melt-quenched amorphous Al–La–Si–Ta–O (24.7 at.% Al, 6.5 at.% La, 3.4 at.% Si, 3.4 at.% Ta and 62 at.% O) | ML-DFT-r2SCAN (remark: a learned potential made the glass) | formation energy per atom: -3.23 eV atom⁻¹
TiO$_{2}$(101) (anatase structure) covered by Pd(111) | ML-r2SCAN+rVV10 (remark: this method failed a lab check) | work of separation (WoS): 0.95 J/m2
CoRuSiP [Pmn21] | ML-DFT-r2SCAN | bulk modulus B: 217 GPa
MnTiO$_{4}$ [P2$_{1}$/c] | ML-DFT-HSE06 | high-frequency dielectric constant ε$_{∞}$: 7.16
MgTcO$_{4}$·3H$_{2}$O [P6$_{3}$mc] | ML-r2SCAN and r2SCAN+rVV10 | static dielectric constant: 5.89
CsSbTeO6 [P312], (0001) surface | ML-DFT-r2SCAN | ionisation energy: 5.36 eV
TiSe/Si(111) stack, with interfacial La | ML-r2SCAN with HSE06 band edges (remark: this method failed a lab check) | Schottky barrier Φ$_{n}$: 0.32 eV
melt-quenched amorphous Al–Y–Si–O (24.1 at.% Al, 9.3 at.% Y, 5.4 at.% Si and 61.1 at.% O) | ML-DFT-HSE06 (remark: a learned potential made the glass) | estimated electronic gap counting tail states: 5.40 eV
melt-quenched amorphous Zr–Y–Ti–O–N (15.9 at.% Zr, 14.4 at.% Y, 6.6 at.% Ti, 56.2 at.% O and 6.9 at.% N) | ML-r2SCAN with HSE06's shift (remark: a learned potential made the glass; this method failed a lab check) | estimated Tauc gap: 3.81 eV
Ni5O5·H2O [P-1], (101) surface, from the bulk band edges | ML-DFT-HSE06 | ionisation energy: 5.26 eV
Sc3IrPd2 [P4/mmm] | ML-DFT-r2SCAN | plasma energy ħω_p: 5.52 eV
MgO(110) (rock salt structure) covered by K(110) | ML-r2SCAN+rVV10 with HSE06 band edges | Schottky barrier Φ$_{n}$: 2.41 eV
AuSn/CdZnTe$_{2}$(001) stack | ML-DFT-r2SCAN | interface energy: 0.53 J/m2
TbTiO$_{3}$Cl [C2/m], oxygen-site fluorine | ML-r2SCAN with HSE06 band edges (remark: further charges may be stable; 4f levels left out) | (0/+) donor level above the valence band: 3.93 eV
AgCuS(010) (Cmcm)/GeF$_{2}$(011) (P2$_{1}$2$_{1}$2$_{1}$) | ML-r2SCAN+rVV10 (remark: this method failed a lab check) | work of interfacial separation: 0.32 J/m2
Sc16Ga16P31F [P-43m] | ML-DFT-HSE06 | estimated band gap: 0.19 eV
Sr2ScBS5 [Cmc21] | ML-DFT-HSE06 | high-frequency dielectric constant ε$_{∞}$: 5.06
LaYMgO$_{4}$ [Cmcm] | ML-DFT-r2SCAN | high-frequency dielectric constant ε$_{∞}$: 4.13
a-FeAl (atomic ratio Fe:Al = 69:31) | ML-DFT-r2SCAN (remark: a learned potential made the glass) | mass density ρ$_{m}$: 6.15 g/cm³
Hf$_{2}$VFe$_{5}$B$_{2}$ [C2/m] | ML-DFT-r2SCAN | plasma energy ħω_p: 2.21 eV
NiAu$_{4}$ [R-3m] | ML-DFT-r2SCAN | bulk modulus B: 157 GPa
GaTe monolayer supported on Ta(110) | ML-r2SCAN+rVV10 | rigid work of separation: 1.58 J/m2
TiO$_{2}$(100) (rutile structure) covered by Ti(0001) | ML-r2SCAN+rVV10 with HSE06 band edges | Schottky barrier Φ$_{n}$: 0.32 eV
monoclinic Y$_{2}$MoO$_{6}$ | ML-r2SCAN+U+rVV10 | static dielectric constant: 17.1
junction between K$_{x}$Na$_{1-x}$TaO$_{3}$ (x = 0.5) and AgNbO$_{3}$, pseudomorphic on PrScO$_{3}$(001) | an ML model of a dielectric-dependent hybrid + spin-orbit coupling (remark: this method failed a lab check) | conduction band step from K$_{0.5}$Na$_{0.5}$TaO$_{3}$ to AgNbO$_{3}$: -0.72 eV
AgAlP$_{2}$S$_{6}$ [Fdd2], sulfur-site hydrogen, in the growth that favours it most | ML-r2SCAN with HSE06 band edges (remark: further charges may be stable) | defect formation energy with E$_{F}$ halfway between the VBM and CBM: 1.47 eV
Co$_6$ZnV [P4/mmm] | ML-DFT-HSE06 | estimated band gap: 0.00 eV
GaAs0.375Sb0.625/In0.6875Al0.125Ga0.1875As on GaAs(110) | ML-HSE06 + spin-orbit coupling (remark: this method failed a lab check) | conduction band step from GaAs$_{0.375}$Sb$_{0.625}$ to In$_{0.6875}$Al$_{0.125}$Ga$_{0.1875}$As: -0.30 eV
C$_{11}$H$_{16}$Cl$_{2}$AgO$_{4}$ [P-1] | ML-r2SCAN+rVV10 | hole eff. mass: 8.2 mₑ
La$_{3}$Y$_{3}$Au$_{4}$(131) [Amm2] | ML-DFT-r2SCAN | electron work function: 3.13 eV
junction between In$_{x}$Al$_{1-x}$N (x = 0.1875) and In$_{0.125}$Al$_{0.125}$Ga$_{0.75}$N, pseudomorphic on Al$_{0.6875}$Ga$_{0.3125}$N(10−10) | ML-HSE06 + spin-orbit coupling (remark: this method failed a lab check) | conduction band step from In$_{0.1875}$Al$_{0.8125}$N to In$_{0.125}$Al$_{0.125}$Ga$_{0.75}$N: -0.45 eV
melt-quenched amorphous Ta–La–O–N (17.7 at.% Ta, 16.3 at.% La, 60.7 at.% O and 5.3 at.% N) | ML-r2SCAN+rVV10 (remark: a learned potential made the glass) | modulus of elasticity in tension: 88 GPa